Estimated by a model fitted to DFT

With ML-predicted HSE06, we obtain for the V<sub>Hf</sub>-Y<sub>Hf</sub> complex in monoclinic hafnia (remark: shallow levels aren't counted) a transition level above valence band (-1/-3) of 2.16 eV. With estimated HSE06, we obtain for the Zr<sub>Al</sub>-S<sub>O</sub> complex in alpha-aluminum oxide (remark: shallow levels aren't counted) a transition level above valence band (+1/0) of 5.97 eV. With surrogate HSE06, we obtain for the Ni<sub>i</sub>-H<sub>i</sub> complex in diamond cubic silicon [Fd-3m] (remark: shallow levels aren't counted) a transition level above valence band (+1/-1) of 0.63 eV.